Within ML-r2SCAN+rVV10, the (0001) surface of Ba4Pt2Se (R-3m) is found to have a surface energy of 0.34 J/m².